Surrogate-model predictions

crystal, symmetry, system, functional, result
ZrHfO4, No. 7, "defect pair of a Ga substitutional on Zr and a Sc substitutional on Hf, atomically ordered alloy", ML-HSE06, association energy for Ga_Zr^{+} + Sc_Hf^{0} ⇌ (Ga_Zr–Sc_Hf)^{+} (> 0 is attractive) 0.83 eV
cubic In2O3, -, defect pair of a Ga substitutional on O and a Ti substitutional on In, ML-predicted HSE06, association energy for Ga_O^{5+} + Ti_In^{+} ⇌ (Ga_O–Ti_In)^{6+} (> 0 is attractive) -0.81 eV
wurtzite ZnO, -, defect pair of a P substitutional on O and F in an interstitial position, ML-predicted HSE06, association energy for neutral pair from neutral constituents (> 0 is attractive) 2.03 eV
Si-I, -, defect pair of Co in an interstitial position and H in an interstitial position, surrogate HSE06, association energy for neutral pair from neutral constituents (> 0 is attractive) 1.71 eV
m-ZrO2, -, defect pair of a Ta substitutional on Zr and vanadium in an interstitial position, surrogate HSE06, association energy for Ta_Zr^{0} + vanadium_i^{-} ⇌ (Ta_Zr–vanadium_i)^{-} (> 0 is attractive) 0.58 eV
HfO2, No. 29, defect pair of H in an interstitial position and K in an interstitial position, ML-predicted HSE06, association energy for H_i^{+} + K_i^{+} ⇌ (H_i–K_i)^{2+} (> 0 is attractive) -0.05 eV
β-Ga2O3, C2/m, Te on O's site next to Zr on Ga's site, ML-predicted HSE06, association energy for neutral pair from neutral constituents (> 0 is attractive) -0.23 eV
hafnon (HfSiO4), -, defect pair of a Ti substitutional on Hf and Mn in an interstitial position, ML-predicted HSE06, association energy for neutral pair from neutral constituents (> 0 is attractive) 1.99 eV
argutite (GeO2), -, defect pair of a C substitutional on O and a Sb substitutional on Ge, ML-HSE06, association energy for neutral pair from neutral constituents (> 0 is attractive) 2.39 eV
3C-SiC, No. 216, defect pair of a Cl substitutional on C and a Cl substitutional on C, ML-estimated HSE06, association energy for Cl_C^{3+} + Cl_C^{3+} ⇌ (Cl_C–Cl_C)^{6+} (> 0 is attractive) -3.25 eV
hexagonal GaN, -, defect pair of a C substitutional on N and Ni in an interstitial position, ML-estimated HSE06, association energy for C_N^{-} + Ni_i^{0} ⇌ (C_N–Ni_i)^{-} (> 0 is attractive) 0.38 eV
zinc-blende GaP, F-43m, Hf on Ga's site next to interstitial Na, ML-HSE06, association energy for neutral pair from neutral constituents (> 0 is attractive) -0.04 eV
zinc-blende SiGe, -, "defect pair of a Bi substitutional on Si and a Sb substitutional on Si, atomically ordered alloy", ML-predicted HSE06, association energy for Bi_Si^{+} + Sb_Si^{+} ⇌ (Bi_Si–Sb_Si)^{2+} (> 0 is attractive) -0.33 eV
CuAu-type GaInAs2, -, "defect pair of the In vacancy and Mn in an interstitial position, atomically ordered alloy", ML-HSE06, association energy for V_In^{-} + Mn_i^{2+} ⇌ (V_In–Mn_i)^{+} (> 0 is attractive) 1.97 eV
zinc-blende InP, No. 216, defect pair of a Ni substitutional on In and a Sn substitutional on In, ML-HSE06, association energy for Fermi energy at the valence band edge (> 0 is attractive) -0.05 eV
A-type La2O3, -, defect pair of a Sr substitutional on La and Cl in an interstitial position, surrogate HSE06, association energy for Sr_La^{-} + Cl_i^{+} ⇌ (Sr_La–Cl_i)^{0} (> 0 is attractive) 0.42 eV
ZnGaInO4, No. 10, "defect pair of an Ag substitutional on Ga and a W substitutional on Zn, atomically ordered alloy", estimated HSE06, association energy for Ag_Ga^{2-} + W_Zn^{4+} ⇌ (Ag_Ga–W_Zn)^{2+} (> 0 is attractive) 2.63 eV
α-quartz SiO2, No. 154, defect pair of an As substitutional on O and a Sr substitutional on Si, ML-predicted HSE06, association energy for As_O^{0} + Sr_Si^{-} ⇌ (As_O–Sr_Si)^{-} (> 0 is attractive) 3.87 eV
rhombohedral AlLaO3, No. 167, defect pair of a Na substitutional on Al and a Sn substitutional on Al, ML-estimated HSE06, association energy for neutral pair from neutral constituents (> 0 is attractive) 4.26 eV
tetragonal SrTiO3, I4/mcm, F on O's site next to F on O's site, ML-HSE06, association energy for neutral pair from neutral constituents (> 0 is attractive) -0.15 eV
wurtzite AlN, -, defect pair of the N vacancy and Fe in an interstitial position, ML-HSE06, association energy for neutral pair from neutral constituents (> 0 is attractive) 1.89 eV
alpha-Al2O3, -, defect pair of a Be substitutional on Al and a Ge substitutional on Al, ML-HSE06, association energy for neutral pair from neutral constituents (> 0 is attractive) 5.48 eV
MgO, No. 225, defect pair of a Mn substitutional on Mg and H in an interstitial position, ML-estimated HSE06, association energy for Mn_Mg^{0} + H_i^{-} ⇌ (Mn_Mg–H_i)^{-} (> 0 is attractive) 0.67 eV
C, Fd-3m, P on C's site next to Sc on C's site, estimated HSE06, association energy for P_C^{+} + Sc_C^{+} ⇌ (P_C–Sc_C)^{2+} (> 0 is attractive) -0.35 eV
2H-MoS2, -, defect pair of an Al substitutional on Mo and an O substitutional on S, ML-HSE06, association energy for Fermi energy at the conduction band edge (> 0 is attractive) 0.26 eV
sinoite (Si2N2O), -, defect pair of a C substitutional on Si and a Mg substitutional on Si, estimated HSE06, association energy for C_Si^{0} + Mg_Si^{-} ⇌ (C_Si–Mg_Si)^{-} (> 0 is attractive) 1.08 eV
beta-Si3N4, -, defect pair of a B substitutional on Si and a Be substitutional on Si, estimated HSE06, association energy for B_Si^{0} + Be_Si^{0} + h⁺ ⇌ (B_Si–Be_Si)^{+} (> 0 is attractive) 1.1 eV